Learned estimates of DFT results for possibly hypothetical materials.

When SrO(100) contacted by Pd$_5$B$_2$(100) is calculated with ML-r2SCAN+rVV10 with HSE06 band edges (remark: this method failed a lab check), the electron barrier is 2.09 eV. We ran ML-r2SCAN+rVV10 with HSE06 band edges on ZrS$_2$(0001) contacted by CaAg(010) (remark: this method failed a lab check) and found that its electron barrier is 0.24 eV.